Estimated by a model fitted to DFT

When SrRuO3(100) [Pnma] on top of TiAl(001) [P4/mmm] is calculated with ML-r²SCAN+rVV10, the work of separation is 4.3 J/m².

We ran ML-r²SCAN+rVV10 on AlP(110) [F-43m] on top of SiS2(100) [Ibam] and found that its work of separation is 0.2 J/m².

We ran ML-r²SCAN+rVV10 on LiGa(100) [Fd-3m] on top of CaBr2(010) [Pnnm] (remark: this method failed a lab check: work of separation) and found that its work of separation is 0.4 J/m².

When BaSnO3(100) [Pm-3m] on top of Cu3TaTe4(100) [P-43m] is calculated with ML-r²SCAN+rVV10, the work of separation is 0.9 J/m².

When P4/mmm CoPt(001) on Pnnm OsAs2(101) is calculated with ML-r²SCAN+rVV10 (remark: this method failed a lab check: work of separation), the work of separation is 3.2 J/m².

When Li(110) [Im-3m] on top of NbAs2(20-1) [C2/m] is calculated with ML-r²SCAN+rVV10, the work of separation is 2.3 J/m².

When CdTe(100) [F-43m] on top of InSb(100) [F-43m] is calculated with ML-r²SCAN+rVV10, the work of separation is 0.7 J/m².

When TiGa3(101) [I4/mmm] on top of Nb2Se(100) [C2/m] is calculated with ML-r²SCAN+rVV10, the work of separation is 2 J/m².

When LaTe(100) [Fm-3m] on top of WP2(010) [Cmc21] is calculated with ML-r²SCAN+rVV10, the work of separation is 1.8 J/m².

When YPt3(100) [Pm-3m] on top of PbTiO3(210) [P4mm] is calculated with ML-r²SCAN+rVV10 (remark: this method failed a lab check: work of separation), the work of separation is 1.9 J/m².

We ran ML-r²SCAN+rVV10 on I4/m Ti4O5(001) on Cmcm Pd3S(110) and found that its work of separation is 2.3 J/m².

When LaZn(111) [Pm-3m] on top of K2Pt(111) [Fm-3m] is calculated with ML-r²SCAN+rVV10 (remark: this method failed a lab check: work of separation), the work of separation is 1.8 J/m².

We ran ML-r²SCAN+rVV10 on P-3m1 Sb2Te(0001) on P63mc CdS(0001)B (remark: this method failed a lab check: work of separation) and found that its work of separation is 0.4 J/m².

When Ti2N(110) [P42/mnm] on top of Ca(111) [Fm-3m] is calculated with ML-r²SCAN+rVV10, the work of separation is 1.8 J/m².

We ran ML-r²SCAN+rVV10 on Pt2B(0001) [P63/mmc] on top of CaSnO3(001) [Pnma] (remark: this method failed a lab check: work of separation) and found that its work of separation is 2 J/m².

When Lu2Ti2O7(100) [Fd-3m] on top of SrO(100) [Fm-3m] is calculated with ML-r²SCAN+rVV10, the work of separation is 1.4 J/m².